Estimated by a model fitted to DFT

Within ML-estimated HSE06, Ca on Si's site next to Sn on Si's site in low quartz (SiO2) (remark: shallow levels aren't counted) is found to have a transition level above valence band (+1/0) of 0.91 eV.